Machine-learning estimates, not calculations

1. 4H-carborundum, diffusion of interstitial As, q = +1: ML-estimated r²SCAN migration barrier 2.2 eV
2. corundum (aluminium oxide), nearest-neighbor Na_Al–Se_O pair: surrogate HSE (remark: shallow levels aren't counted) transition level above valence band (+3/+2) 0.77 eV
3. quartz (silicon dioxide) [P3221], nearest-neighbor I_O–V_O pair: ML-predicted HSE binding energy (positive if they attract) (between neutral defects) 1.31 eV
4. beta-gallia, nearest-neighbor Cl_O–Ta_Ga pair: ML-predicted HSE binding energy (positive if they attract) (Fermi level at the host's own trapped hole's level) -1.13 eV
5. cubic gallium(III) arsenide, nearest-neighbor La_Ga–P_Ga pair: estimated HSE (remark: shallow levels aren't counted) transition level below conduction band (+2/0) 0.53 eV
6. rutile titania, diffusion of interstitial As, q = +3: ML-predicted r²SCAN migration barrier 1.2 eV
7. zinc blende Si0.5Ge0.5, nearest-neighbor As_Ge–P_Ge pair, modeled as an ordered alloy: surrogate HSE binding energy (positive if they attract) (As_Ge(+1) + P_Ge(+1) + 2 e⁻ → As_Ge–P_Ge(0)) 0.02 eV
8. zinc-blende CdTe [F-43m], Br on Te's site next to In on Cd's site: ML-predicted HSE (remark: shallow levels aren't counted) transition level above valence band (+2/0) 1.34 eV
9. wurtzite zinc(II) oxide, nearest-neighbor Ag_Zn–Be_Zn pair: ML-HSE binding energy (positive if they attract) (Ag_Zn(-1) + Be_Zn(0) → Ag_Zn–Be_Zn(-1)) 0.2 eV
10. hexagonal lanthanum(III) oxide [P-3m1], nearest-neighbor V_La–C_i pair: estimated HSE (remark: shallow levels aren't counted) transition level below conduction band (+3/+1) 4.43 eV
11. wurtzite beryllia, diffusion of interstitial Lu, q = +3: ML-r²SCAN migration barrier 2.24 eV
12. 3C-gallium(III) phosphide, nearest-neighbor Cd_Ga–Ni_i pair: ML-predicted HSE binding energy (positive if they attract) (Cd_Ga(-1) + Ni_i(+1) → Cd_Ga–Ni_i(0)) 0.61 eV
13. monoclinic hafnium dioxide, nearest-neighbor Ti_Hf–Hf_i pair: ML-HSE binding energy (positive if they attract) (Ti_Hf(-1) + Hf_i(-1) → Ti_Hf–Hf_i(-2)) 1.17 eV
14. α-SnO [P4/nmm], I on O's site next to Zr on Sn's site: ML-HSE binding energy (positive if they attract) (I_O(+1) + Zr_Sn(0) → I_O–Zr_Sn(+1)) 0.14 eV
15. Ge [Fd-3m], Au migration by the interstitial mechanism, diamond-cubic, charge +1: ML-estimated r²SCAN migration barrier 0.19 eV
16. zinc-blende InP [F-43m], Cd on In's site next to Ga on In's site: ML-HSE binding energy (positive if they attract) (Cd_In(-1) + Ga_In(0) → Cd_In–Ga_In(-1)) 0.01 eV
17. wurtzite aluminium nitride, nearest-neighbor Ga_Al–Li_i pair: ML-estimated HSE (remark: shallow levels aren't counted) transition level above valence band (+1/-1) 5.27 eV
18. tetragonal germanium oxide, nearest-neighbor Ga_Ge–La_Ge pair: ML-estimated HSE (remark: shallow levels aren't counted) transition level above valence band (+1/0) 0.42 eV
19. 2H-molybdenum(IV) sulfide, nearest-neighbor B_Mo–Ta_Mo pair: ML-HSE binding energy (positive if they attract) (Fermi level at the valence band's top) 0.42 eV
20. cubic zinc telluride [F-43m], nearest-neighbor C_i–F_i pair: ML-HSE binding energy (positive if they attract) (C_i(-2) + F_i(-1) → C_i–F_i(-3)) -0.42 eV
21. monoclinic ZrO2 [P21/c], Nb on Zr's site next to W on Zr's site: ML-estimated HSE binding energy (positive if they attract) (Fermi level at mid-gap) -0.14 eV
22. zircon (ZrSiO4), nearest-neighbor Mg_Si–P_Si pair: estimated HSE (remark: shallow levels aren't counted) transition level below conduction band (+2/+1) 6.04 eV
23. wurtzite GaN [P63mc], Br on N's site next to Mn on Ga's site: ML-HSE (remark: shallow levels aren't counted) transition level above valence band (+2/+1) 0.76 eV
24. ceria (cerium(IV) oxide), nearest-neighbor Re_Ce–V_O pair: ML-predicted HSE (remark: shallow levels aren't counted) transition level above valence band (+5/+4) 2.13 eV